formula, space group, theory, predicted energy band gap [eV]
Mn2Ga2SnIr11Pt15, I4/mmm, ML-r2SCAN, 0.00